{"compound": "amorphous HfAlTiOxNy (Hf:Al:Ti = 65:18:17, O:N = 78:22)", "method": "ML-r2SCAN with HSE06's shift", "remark": "a learned potential made the glass; this method failed a lab check", "estimated Eg (Tauc) [eV]": 3.53}
{"compound": "face-centered cubic Au(110)/InScO3(001) (Pnma) Schottky contact", "method": "ML-r2SCAN+rVV10 with HSE06 band edges", "remark": "this method failed a lab check", "n-type SBH [eV]": 2.63}
{"compound": "orthorhombic AuSn4(010)/orthorhombic Ca3VN3(010) Schottky contact", "method": "ML-r2SCAN+rVV10 with HSE06 band edges", "remark": "this method failed a lab check", "n-type SBH [eV]": 0.98}
{"compound": "Rh(001)–Mo-ended MoB2(0001) interface", "method": "ML-r2SCAN+rVV10", "remark": "this method failed a lab check", "work of separation W_sep [J/m2]": 5.96}
{"compound": "amorphous Hf93Sc7 oxide", "method": "ML-r2SCAN with HSE06's shift", "remark": "a learned potential made the glass; this method failed a lab check", "estimated Eg (Tauc) [eV]": 5.47}
{"compound": "Si3Ge channel with an amorphous Nb0.9Zr0.1O2.45 dielectric", "method": "ML-r2SCAN with hybrid band edges", "remark": "a learned potential made the glass; this method failed a lab check", "ΔEc (barrier for electrons) [eV]": 0.37}
{"compound": "Re(0001)–IrO2(100) interface", "method": "ML-r2SCAN+rVV10", "remark": "this method failed a lab check", "work of separation W_sep [J/m2]": 3.85}
{"compound": "orthorhombic Si3S4", "space_group": "Ccce, no. 68", "system": "absolute temperature 300 K", "method": "ML-r2SCAN+rVV10", "isotope-pure lattice thermal conductivity (LTC) [W/m·K]": 8.1}